BaMg₂Si₂O₇ [Cmcm, #63]
functional: ML-r²SCAN+rVV10
shear modulus: 35 GPa

SbAsSe₃ [P2₁/m, #11]
functional: ML-r²SCAN+rVV10
shear modulus: 15 GPa